Surrogate-model predictions (not first-principles results):

According to ML-DFT-r2SCAN, Ti2Pd2Ir2ZnAl (space group P-4m2) has a shear modulus of elasticity of 46.3 GPa.